At the ML-r2SCAN level, CsLaPdO3 (C2/m) shows a highest phonon frequency of 677 cm-1.
According to ML-r2SCAN+rVV10, monoclinic Au₃I₈ (P2₁/c) has a highest phonon frequency of 181 cm-1.